Formula, Symmetry, Case, Theory, Remark, Result
strontium telluride, "Fm-3m, #225", Y at the Sr position (Y_Sr), ML-DFT-HSE06, further charges may be stable, transition level above valence band (+1/0) 2.44 eV
Nb₂O₅(111) with a Na(110) overlayer, -, -, ML-r2SCAN+rVV10, this method failed a lab check, work of separation 1.24 J/m²
Ga(010) on ZnGa2O4(001) (spinel structure), -, -, ML-r2SCAN+rVV10 with HSE06 band edges, -, electron barrier 0.70 eV
Co₈Mn₄Si₃Ti, "Pm-3m, #221", (111)-oriented surface, ML-DFT-r2SCAN, -, work function 4.08 eV